glassy Si₂₂As₇₈ | ML-r2SCAN+rVV10 (remark: a learned potential made the glass) | modulus of elasticity in tension: 34.3 GPa
glassy (Al₂O₃)₀.₈₁(La₂O₃)₀.₁₉ | ML-r2SCAN+rVV10 (remark: a learned potential made the glass) | modulus of elasticity in tension: 123 GPa
glassy 66.4Al₂O₃·27.6BaO·6Ta₂O₅ | ML-r2SCAN+rVV10 (remark: a learned potential made the glass) | modulus of elasticity in tension: 104 GPa
glassy 54.1HfO₂·17.6Ta₂O₅·28.2ZrO₂ | ML-r2SCAN+rVV10 (remark: a learned potential made the glass) | modulus of elasticity in tension: 129 GPa